formula, symmetry, functional, compression modulus [GPa]
monoclinic Y4Mn3CoSn2, C2/c, ML-DFT-r2SCAN, 67